Calculated results with some random noise added

{"compound": "Ge-I", "system": "nearest-neighbor pair of Ga on the Ge site and a Bi_Ge substitution", "method": "approximate HSE06", "binding energy (positive if they attract) (Bi_Ge(+1) + Ga_Ge(-1) → Bi_Ge–Ga_Ge(0)) [eV]": 0.06}
{"compound": "monoclinic ZrO2", "system": "substitutional hafnium on the zirconium sublattice paired with interstitial fluorine", "method": "approximate HSE06", "remark": "Hf_Zr–F_i can rearrange into a lower defect", "transition level for 0/-1 relative to the VBM [eV]": 0.28}
{"compound": "orthorhombic Si2N2O", "system": "B_Si-C_N complex", "method": "approximate HSE06", "remark": "B_Si–C_N can rearrange into a lower defect", "fixed-charge binding energy for B_Si(-1) + C_N(0) → B_Si–C_N(-1) [eV]": 0.22}
{"compound": "4H-SiC", "system": "vacancy left by a missing Si atom with the Ga_Si substitutional defect as its nearest neighbour", "method": "approximate HSE06", "remark": "Ga_Si–v_Si(0) can rearrange into a lower defect; Ga_Si–v_Si can rearrange into a lower defect; v_Si can rearrange into a lower defect", "binding energy (positive if they attract) (Ga_Si(0) + v_Si(0) → Ga_Si–v_Si(0)) [eV]": 0}
{"compound": "α-Al2O3", "system": "Hf_Al-Si_Al complex", "method": "approximate HSE06", "binding energy (positive if they attract) (between neutral defects) [eV]": 3.06}
{"compound": "Si-I", "system": "Al on Si's site next to Sn on Si's site", "method": "approximate HSE06", "remark": "Al_Si–Sn_Si(0) may not be converged", "transition level below conduction band (0/-1) [eV]": 0.42}
{"compound": "HfZrO4", "space_group": "Pc", "system": "Sr on the Hf sublattice immediately neighbouring the C-on-O substitution, an ordered alloy", "method": "approximate HSE06", "-1/-2 transition level relative to the CBM (downward) [eV]": 1.91}
{"compound": "diamond", "system": "Al in interstitial configuration in charge state +3", "method": "approximate r2SCAN", "energy barrier for diffusion (excluding formation) (in all three dimensions) [eV]": 1.18}
{"compound": "wurtzite AlN", "system": "complex of S in place of one N atom and a V_Al vacancy", "method": "approximate HSE06", "remark": "S_N–v_Al can rearrange into a lower defect; v_Al can rearrange into a lower defect", "binding energy in the neutral charge state [eV]": 5.7}
{"compound": "β-Si3N4", "space_group": "P63/m", "system": "single Mg atom replacing Si in the first coordination shell of substitutional P on the Si site", "method": "approximate HSE06", "association energy for Mg_Si(-2) + P_Si(+1) → Mg_Si–P_Si(-1) [eV]": 1.39}
{"compound": "ZnO", "system": "C_int(+2), wurtzite", "method": "approximate r2SCAN", "migration barrier (within the (0 0 1) plane) [eV]": 1.06}
{"compound": "zinc-blende GaP", "system": "substitutional B on the Ga sublattice diffusing with a Ga vacancy in the -3 charge state", "method": "approximate r2SCAN", "remark": "The lowest form's or the saddle's largest moves, in the smaller cell and then in HSE06, add up to over 0.8 Å, so HSE06's value is less sure", "migration barrier (in all three dimensions) [eV]": 2.96}
{"compound": "HfO2", "space_group": "Pca21", "system": "substitutional fluorine on the oxygen sublattice next to zirconium on the hafnium site", "method": "approximate HSE06", "Fermi-level-dependent binding energy at mid-gap [eV]": 0.04}
{"compound": "crystalline InGaZnO4, with Ga and Zn ordered in rows", "system": "1NN complex of a single Al atom replacing Ga with the Zn monovacancy", "method": "approximate HSE06", "remark": "Al_Ga–v_Zn can rearrange into a lower defect", "fixed-charge binding energy (q = -2) [eV]": 0.52}
{"compound": "2H-MoS2", "space_group": "P63/mmc", "system": "extra H atom between lattice sites with Cl at a site normally held by S as its nearest neighbour", "method": "approximate HSE06", "charge-neutral pair binding energy [eV]": 0.69}
{"compound": "WSe2", "space_group": "P63/mmc", "system": "Ti migration by the interstitial mechanism, bulk 2H, charge +1, unpaired electrons: 3", "method": "approximate r2SCAN", "migration barrier (within the (0 0 1) plane) [eV]": 1.08}
{"compound": "wurtzite GaN", "system": "B on Ga's site next to Ge on Ga's site", "method": "approximate HSE06", "binding energy (positive if they attract) (B_Ga(0) + Ge_Ga(+1) → B_Ga–Ge_Ga(+1)) [eV]": 0.37}
{"compound": "MgO", "system": "interstitially diffusing Li in the +1 charge state, rock-salt", "method": "approximate HSE06", "rate-limiting migration barrier (in all three dimensions) [eV]": 1.73}
{"compound": "Cu2O", "space_group": "Pn-3m", "system": "V_Cu-H_i pair", "method": "approximate HSE06", "binding energy (attraction positive) for v_Cu(-1) + H_i(+1) → v_Cu–H_i(0) [eV]": 2.95}
{"compound": "α-quartz SiO2", "system": "nearest-neighbor pair of a Li interstitial and substitutional Ga on the Si sublattice", "method": "approximate HSE06", "remark": "Ga_Si–Li_i can rearrange into a lower defect", "transition level above valence band (+1/0) [eV]": 0.2}
{"compound": "argutite (GeO2)", "system": "complex of an extra H atom between lattice sites and an empty Ge lattice site at nearest-neighbour separation", "method": "approximate HSE06", "remark": "v_Ge–H_i can rearrange into a lower defect; v_Ge(-4) may not be converged; v_Ge can rearrange into a lower defect", "binding energy (positive if they attract) (Fermi level at the conduction band's bottom) [eV]": 3.46}
{"compound": "In0.5Ga0.5As, with In and Ga in alternate (001) planes (the real alloy is mostly random)", "system": "Al on interstitial sites carrying total charge +3", "method": "approximate r2SCAN", "migration enthalpy (within the (0 0 1) plane) [eV]": 1.18}
{"compound": "β-Ga2O3", "system": "Al_Ga-V_Ga complex", "method": "approximate HSE06", "remark": "the host may rearrange around Al_Ga–v_Ga(-2); Al_Ga–v_Ga can rearrange into a lower defect; the host may rearrange around v_Ga(-2); v_Ga can rearrange into a lower defect", "binding energy of the complex formed via Al_Ga(0) + v_Ga(-2) → Al_Ga–v_Ga(-2) [eV]": 0.2}
{"compound": "Ti", "system": "Al_Ti-V_Ti pair, hcp", "method": "approximate r2SCAN", "rate-limiting migration barrier (within the (0 0 1) plane) [eV]": 1.44}